ML estimates for materials that may not exist:

## SnTcO₃ (#221)
ML-DFT-r2SCAN results
estimated volume deformation potential of the minimum direct band gap: 0.77 eV

## BeTiWO₆ (#216)
ML-DFT-r2SCAN results
valence-band separation E_v1 − E_v2: 0.026 eV

## Ba₄PtTi₂O₁₀ (#64), 300 K
ML-DFT-r2SCAN results
frequency at which the normalised accumulated lattice thermal conductivity reaches 90%: 317 cm-1

## C30F37NO6 (P1)
ML-r2SCAN+rVV10 shifted to the HSE06 gap results
ideal PCE at 0.5 μm absorber thickness (direct transitions only): 0.3 %

## orthorhombic ScGe₂(010) on a hexagonal InN(101̄0) substrate
ML-r2SCAN+rVV10 results
interface dipole potential: -0.46 eV

## Ba₃Bi₂S₆ (#139)
ML-DFT-r2SCAN results
hole Fröhlich coupling constant: 2.02

## ThFeGe (#194)
ML-DFT-r2SCAN results
volume magnetization μ_0M: 0.000 T

## LiC3O3N3Cs3Cl (R3m)
ML-r2SCAN+rVV10 results
atomic volume: 19.3 Å3/atom

## K₇O₂Br₃ (#139)
ML-r2SCAN+rVV10 results
Young's modulus E: 28.3 GPa

## ZnNiGaO4 (C2/c)
ML-r2SCAN+U results
bulk/shear modulus ratio: 2.43

## Zr₄GaC₂ (#63)
ML-DFT-r2SCAN results
constant-volume specific heat capacity at 298 K: 0.324 J/(g K)

## Lu₂O₂Se (#164)
ML-DFT-r2SCAN results
phonon zero-point energy E_ZP: 47.0 meV per atom

## Cd₅Zn₄Sn (#123)
ML-DFT-r2SCAN results
average interband contribution to Im(ε) in the 800–2500 nm range: 66.5

## Al4Sc2O9 (P21/m)
ML-r2SCAN+U results
estimated volume deformation potential of the minimum direct band gap: -2.69 eV

## La₆Se₂S₃ (#166)
ML-DFT-r2SCAN results
ρλ product along the best axis: 26.4 ×10⁻¹⁶ Ω m²

## Ga₃STe₄ (#12)
ML-r2SCAN+rVV10 results
cohesion energy: 3.10 eV atom⁻¹